monoclinic HfO2(11-1) with a cubic CaF2(111) overlayer was studied in ML-r2SCAN+rVV10 (remark: this method failed a lab check), where its work of separation equals 1.46 J/m^2.
Within ML-r2SCAN+rVV10, TlGaSe2(100) [I4/mcm] with a face-centered cubic Ag(110) overlayer, fit 4 (remark: this method failed a lab check) is found to have a work of separation of 0.75 J/m^2.
Within ML-r2SCAN+rVV10, hexagonal BaAgP(10-10) with a cubic NiAl(111) overlayer (remark: this method failed a lab check) is found to have a work of separation of 1.83 J/m^2.
orthorhombic Ca2Sn(100) with a cubic BaF2(111) overlayer was studied in ML-r2SCAN+rVV10 (remark: this method failed a lab check), where its work of separation equals 0.63 J/m^2.
R-3 La4Ti3O12(01-12) on R-3m ScGeTe(0001) was studied in ML-r2SCAN+rVV10 (remark: this method failed a lab check), where its work of separation equals 0.44 J/m^2.
Fd-3m MgCu2(100) on I4/mmm Sr4N2O(001) was studied in ML-r2SCAN+rVV10 (remark: this method failed a lab check), where its work of separation equals 1.37 J/m^2.
Within ML-r2SCAN+rVV10, γ-Li3PO4(100) with a fcc Cu(111) overlayer (remark: this method failed a lab check) is found to have a work of separation of 0.53 J/m^2.
orthorhombic YAlO3(100) with a hexagonal AlN(11-20) overlayer was studied in ML-r2SCAN+rVV10 (remark: this method failed a lab check), where its work of separation equals 2.50 J/m^2.
Within ML-r2SCAN+rVV10, tetragonal CuInS2(110) with a rhombohedral NaLuS2(10-14) overlayer (remark: this method failed a lab check) is found to have a work of separation of 0.75 J/m^2.
Within ML-r2SCAN+rVV10, P-3m1 Sm2O2S(0001) on Fm-3m Cu(111), fit 3 (remark: this method failed a lab check) is found to have a work of separation of 1.28 J/m^2.
hcp Er(0001) with a monoclinic Pd7Se2(001) overlayer was studied in ML-r2SCAN+rVV10 (remark: this method failed a lab check), where its work of separation equals 4.26 J/m^2.
F-43m BeSe(110) on Fddd TiGe2(111) was studied in ML-r2SCAN+rVV10 (remark: this method failed a lab check), where its work of separation equals 0.48 J/m^2.